Estimates from a network trained on simulations for possibly hypothetical materials

Within ML-r2SCAN, the Ru–Y antisite pair in ZnRu2Y3 (P4/mmm, no. 123) (charge: 0) is found to have an antisite pair formation energy (nearby sites) of 3.51 eV.

Within ML-r2SCAN+rVV10 with HSE06 band edges, Rb2Se (110)/Cu2ZnSiTe4 (001) is found to have a valence band lineup (film measured from the substrate) of -1.01 eV.

Within ML-r2SCAN, Sn3Ni14Mg6B (P3m1, no. 156) is found to have a plasma energy of 2.95 eV.

P21/m Ir4Si5(001) on P-1 Mg2V2O7(001) was studied in ML-r2SCAN+rVV10 with HSE06 band edges (remark: this method failed a lab check), where its barrier height Φ_Bn equals 0.42 eV.